Predictions of a model fitted to DFT:

## Sc2FeRh4GeB2 in P4/mbm
ML-DFT (r2SCAN) results
estimated E_gap: 0.0 eV